Values estimated by a neural network for known or invented materials:

According to ML-DFT-r2SCAN, CeLaSc2Se4 (P1, triclinic) has a modulus of rigidity of 37.9 GPa.
At the ML-r2SCAN+D4 level, HfS3Sc (P-6c2, hexagonal) shows a modulus of rigidity of 40.3 GPa.
According to ML-DFT-r2SCAN, Mn3Rh3Se8 (R-3m) has a modulus of rigidity of 25.5 GPa.
According to ML-DFT-r2SCAN, CrCuO4 (Cm, monoclinic) has a modulus of rigidity of 26.5 GPa.
At the ML-DFT-r2SCAN level, Ag6CaP2 (P4/mmm, tetragonal) shows a modulus of rigidity of 26.4 GPa.
According to ML-DFT-r2SCAN, COsRe2 (P6_3mc, hexagonal) has a modulus of rigidity of 247 GPa.
According to ML-DFT-r2SCAN, Al3Zr (R-3m, rhombohedral) has a modulus of rigidity of 72 GPa.
According to ML-r2SCAN+rVV10, Ag2S3SeSiZn (P2_1/m, monoclinic) has a modulus of rigidity of 16.4 GPa.
At the ML-DFT-r2SCAN level, Co3N4Ti (Pmn2_1, orthorhombic) shows a modulus of rigidity of 44.8 GPa.
According to ML-DFT-r2SCAN, Hf2In5 (P4/mbm, tetragonal) has a modulus of rigidity of 47.9 GPa.
According to ML-r2SCAN+rVV10, Au2GeS4Sr (I222, orthorhombic) has a modulus of rigidity of 10.7 GPa.
According to ML-DFT-r2SCAN, SrNbSbF11 (P21212) has a modulus of rigidity of 12.1 GPa.